Machine-learning estimates, not calculations

The (Hf_Si–In_C) defect complex in 4H-SiC [#186] was studied in ML-estimated HSE06, where its binding energy (positive if they attract) (Fermi level at the valence band's top) equals 0.55 eV.
Within ML-HSE06, the (Ga_Hf–H_i) defect complex in monoclinic hafnium zirconium oxide (HfZrO4) [#7] (ordered alloy) is found to have a binding energy (positive if they attract) (Ga_Hf(-1) + H_i(-1) → Ga_Hf–H_i(-2)) of 0.17 eV.
Within ML-estimated HSE06, the (La_Ti–Zr_Sr) defect complex in antiferrodistortive TiSrO3 is found to have a binding energy (positive if they attract) (La_Ti(+1) + Zr_Sr(+2) → La_Ti–Zr_Sr(+3)) of 0.25 eV.
Within ML-predicted HSE06, the (Hf_Ga–Cu_i) defect complex in α-GaN is found to have a binding energy (positive if they attract) (Hf_Ga(+1) + Cu_i(+2) → Hf_Ga–Cu_i(+3)) of -0.84 eV.
Within ML-estimated HSE06, the (Be_Ge–Sb_Ge) defect complex in diamond-cubic Ge is found to have a binding energy (positive if they attract) (Be_Ge(-2) + Sb_Ge(+1) → Be_Ge–Sb_Ge(-1)) of 0.76 eV.
The (S_O–W_Sn) defect complex in rutile SnO2 [#136] was studied in ML-HSE06, where its binding energy (positive if they attract) (S_O(0) + W_Sn(0) → S_O–W_Sn(0)) equals 0.37 eV.
As on N's site next to Sb on Al's site in wurtzite AlN [P63mc] was studied in estimated HSE06, where its binding energy (positive if they attract) (As_N(0) + Sb_Al(0) → As_N–Sb_Al(0)) equals 0.71 eV.
Ag on Si's site next to interstitial C in diamond cubic Si [Fd-3m] was studied in ML-HSE06, where its binding energy (positive if they attract) (Ag_Si(-1) + C_i(0) → Ag_Si–C_i(-1)) equals 1.6 eV.
Within surrogate HSE06, the (Al_B–Ni_i) defect complex in c-BN is found to have a binding energy (positive if they attract) (Al_B(0) + Ni_i(+1) → Al_B–Ni_i(+1)) of 0.17 eV.
The (Be_Si–Na_Si) defect complex in α-quartz SiO2 [#154] was studied in ML-HSE06, where its binding energy (positive if they attract) (Be_Si(-2) + Na_Si(-2) → Be_Si–Na_Si(-4)) equals -1.44 eV.
Within ML-predicted HSE06, the (Cl_C–Ge_C) defect complex in diamond (C) is found to have a binding energy (positive if they attract) (Cl_C(+2) + Ge_C(0) → Cl_C–Ge_C(+2)) of 0.16 eV.
Within surrogate HSE06, C on O's site next to W on Y's site in cubic Y2O3 [Ia-3] is found to have a binding energy (positive if they attract) (C_O(-1) + W_Y(+1) → C_O–W_Y(0)) of 2.42 eV.
Nb on Cd's site next to O on Te's site in zinc-blende CdTe [F-43m] was studied in surrogate HSE06, where its binding energy (positive if they attract) (Fermi level at the valence band's top) equals 0.2 eV.
The (Na_Mg–Mn_i) defect complex in rock-salt MgO was studied in estimated HSE06, where its binding energy (positive if they attract) (Na_Mg(-1) + Mn_i(+2) → Na_Mg–Mn_i(+1)) equals 1.12 eV.
The (B_Zr–N_O) defect complex in monoclinic ZrO2 [#14] was studied in ML-predicted HSE06, where its binding energy (positive if they attract) (Fermi level at the conduction band's bottom) equals -0.08 eV.
Within ML-predicted HSE06, the (Be_In–F_i) defect complex in bixbyite In2O3 is found to have a binding energy (positive if they attract) (Be_In(0) + F_i(-1) → Be_In–F_i(-1)) of 0.58 eV.
Within estimated HSE06, the (Mo_Hf–Ta_Hf) defect complex in m-HfO2 is found to have a binding energy (positive if they attract) (Mo_Hf(+1) + Ta_Hf(+1) → Mo_Hf–Ta_Hf(+2)) of -0.16 eV.
Ag on W's site next to Re on W's site in 2H-WSe2 [P63/mmc] was studied in ML-HSE06, where its binding energy (positive if they attract) (Ag_W(-2) + Re_W(0) → Ag_W–Re_W(-2)) equals 1.05 eV.
The (Ge_Ga–Ti_Ga) defect complex in zinc-blende GaP [#216] was studied in estimated HSE06, where its binding energy (positive if they attract) (Ge_Ga(+1) + Ti_Ga(+1) → Ge_Ga–Ti_Ga(+2)) equals -0.3 eV.
The (Mg_Zn–Re_Zn) defect complex in wurtzite ZnO [#186] was studied in ML-HSE06, where its binding energy (positive if they attract) (Mg_Zn(0) + Re_Zn(+2) → Mg_Zn–Re_Zn(+2)) equals 0.02 eV.
Within ML-HSE06, Na on Sc's site next to Y on Sc's site in cubic Sc2O3 is found to have a binding energy (positive if they attract) (between neutral defects) of 0.23 eV.
Within ML-predicted HSE06, the (As_Si–O_Si) defect complex in zinc-blende SiGe [#216] (ordered alloy) is found to have a binding energy (positive if they attract) (between neutral defects) of 0.75 eV.
The (K_i–N_i) defect complex in alpha-Al2O3 was studied in ML-HSE06, where its binding energy (positive if they attract) (Fermi level at the conduction band's bottom) equals 0.63 eV.
Within ML-predicted HSE06, the (Lu_Be–Ni_i) defect complex in α-BeO is found to have a binding energy (positive if they attract) (Fermi level at mid-gap) of 0.41 eV.